Properties predicted by machine learning for materials that may not exist

1. Al(100) contact to 1L PdSe$_2$: ML-r2SCAN+rVV10 with HSE06 band edges (remark: this method failed a lab check) φ$_{Bn}$ 1.07 eV
2. monolayer InSe on VS2: ML-r2SCAN+rVV10 with HSE06 band edges (remark: this method failed a lab check) φ$_{Bn}$ 1.40 eV
3. monolayer GaTe on TiTe2: ML-r2SCAN+rVV10 with HSE06 band edges (remark: this method failed a lab check) φ$_{Bn}$ 1.33 eV
4. TiS$_2$ contact to 1L WSe$_2$: ML-r2SCAN+rVV10 with HSE06 band edges (remark: this method failed a lab check) φ$_{Bn}$ 1.91 eV
5. monolayer GaS on AuIn2(111): ML-r2SCAN+rVV10 with HSE06 band edges (remark: this method failed a lab check) φ$_{Bn}$ 0.60 eV
6. Ta$_2$Se contact to 1L SnO: ML-r2SCAN+rVV10 with HSE06 band edges (remark: this method failed a lab check) φ$_{Bn}$ 1.64 eV
7. TaC(100) contact to 1L InSe: ML-r2SCAN+rVV10 with HSE06 band edges (remark: this method failed a lab check) φ$_{Bn}$ -0.01 eV
8. RuAl(110) contact to 1L ZrNCl: ML-r2SCAN+rVV10 with HSE06 band edges (remark: this method failed a lab check) φ$_{Bn}$ 0.16 eV
9. TaS$_2$ contact to 1L MoTe$_2$: ML-r2SCAN+rVV10 with HSE06 band edges (remark: this method failed a lab check) φ$_{Bn}$ 1.43 eV
10. monolayer PtTe2 on In(001): ML-r2SCAN+rVV10 with HSE06 band edges (remark: this method failed a lab check) φ$_{Bn}$ 0.67 eV
11. Pb(110) contact to 1L MoSSe (S side down): ML-r2SCAN+rVV10 with HSE06 band edges (remark: this method failed a lab check) φ$_{Bn}$ 0.22 eV
12. Cu(100) contact to 1L antimonene: ML-r2SCAN+rVV10 with HSE06 band edges (remark: this method failed a lab check) φ$_{Bn}$ 0.74 eV
13. monolayer SnS2 on Cd(10-10): ML-r2SCAN+rVV10 with HSE06 band edges (remark: this method failed a lab check) φ$_{Bn}$ 0.14 eV
14. Al(100) contact to 1L MoSi$_2$N$_4$: ML-r2SCAN+rVV10 with HSE06 band edges (remark: this method failed a lab check) φ$_{Bn}$ 0.65 eV
15. monolayer ZrSe3 on Pd(111): ML-r2SCAN+rVV10 with HSE06 band edges (remark: this method failed a lab check) φ$_{Bn}$ 0.36 eV
16. Au(110) contact to 1L SnO: ML-r2SCAN+rVV10 with HSE06 band edges (remark: this method failed a lab check) φ$_{Bn}$ 1.60 eV
17. monolayer WSSe (Se side down) on PtTe2: ML-r2SCAN+rVV10 with HSE06 band edges (remark: this method failed a lab check) φ$_{Bn}$ 1.04 eV
18. Sn(100) contact to 1L PbI$_2$: ML-r2SCAN+rVV10 with HSE06 band edges (remark: this method failed a lab check) φ$_{Bn}$ -0.06 eV
19. Ti$_2$CCl$_2$ contact to 1L h-BN: ML-r2SCAN+rVV10 with HSE06 band edges (remark: this method failed a lab check) φ$_{Bn}$ 3.68 eV
20. NiTe$_2$ contact to 1L ZrS$_3$: ML-r2SCAN+rVV10 with HSE06 band edges (remark: this method failed a lab check) φ$_{Bn}$ 0.19 eV
21. Rh(111) contact to 1L WS$_2$: ML-r2SCAN+rVV10 with HSE06 band edges (remark: this method failed a lab check) φ$_{Bn}$ 0.94 eV
22. PdBi$_2$ contact to 1L MoSe$_2$: ML-r2SCAN+rVV10 with HSE06 band edges (remark: this method failed a lab check) φ$_{Bn}$ 0.39 eV
23. monolayer arsenene on Ni(111): ML-r2SCAN+rVV10 with HSE06 band edges (remark: this method failed a lab check) φ$_{Bn}$ 0.86 eV
24. monolayer ZrNCl on Os(10-10): ML-r2SCAN+rVV10 with HSE06 band edges (remark: this method failed a lab check) φ$_{Bn}$ 0.21 eV
25. TaN(100) contact to 1L MoSe$_2$: ML-r2SCAN+rVV10 with HSE06 band edges (remark: this method failed a lab check) φ$_{Bn}$ 0.46 eV
26. Cu(111) contact to 1L antimonene: ML-r2SCAN+rVV10 with HSE06 band edges (remark: this method failed a lab check) φ$_{Bn}$ 0.69 eV
27. Tl(10$\bar{1}$0) contact to 1L WSSe (Se side down): ML-r2SCAN+rVV10 with HSE06 band edges (remark: this method failed a lab check) φ$_{Bn}$ 0.59 eV
28. RuAl(110) contact to 1L PdS$_2$: ML-r2SCAN+rVV10 with HSE06 band edges (remark: this method failed a lab check) φ$_{Bn}$ 0.83 eV
29. Ir(110) contact to 1L MoSSe (S side down): ML-r2SCAN+rVV10 with HSE06 band edges (remark: this method failed a lab check) φ$_{Bn}$ 0.74 eV
30. monolayer ZrS2 on Ag(110): ML-r2SCAN+rVV10 with HSE06 band edges (remark: this method failed a lab check) φ$_{Bn}$ 0.29 eV
31. NiSi$_2$(111) contact to 1L WSSe (S side down): ML-r2SCAN+rVV10 with HSE06 band edges (remark: this method failed a lab check) φ$_{Bn}$ 0.54 eV
32. graphite contact to 1L phosphorene: ML-r2SCAN+rVV10 with HSE06 band edges (remark: this method failed a lab check) φ$_{Bn}$ 0.74 eV